Cu2MoO6 in C2/m, No. 12; ML-r2SCAN meta-GGA; strongest infrared line's intensity 3330 km/mol
Sr3P4 in Fdd2, No. 43; ML-r2SCAN+rVV10 and r2SCAN; strongest infrared line's intensity 385 km/mol
SrAg2SnTe2S2 in C2, No. 5; ML-r2SCAN+rVV10 and r2SCAN; strongest infrared line's intensity 335 km/mol
Sr2MgWN4 in Pmn21; ML-r2SCAN meta-GGA; strongest infrared line's intensity 1872 km/mol